# Approximate values from a learned model for known or invented materials

ML-r2SCAN run on cubic La₂SiO₅ (lanthanum oxyorthosilicate) (space group No. 195) finished: electronic permittivity = 3.6
ML-r²SCAN+rVV10 run on Cd(0001)/rock salt-structured LiCl(001) interface (remark: this method failed a lab check) finished: work of separation = 0.3 J/m²
ML-r²SCAN+rVV10 run on ScVO₄(101) [I4₁/amd] deposited on BaAgP(101̄0) [P6₃/mmc] (remark: this method failed a lab check) finished: work of separation = 0.7 J/m²
ML-r2SCAN run on largely disordered Zr₃Tc on an a-Al₂O₃ substrate (remark: a learned potential made the glass; this method failed a lab check) finished: effective work function = 3.6 eV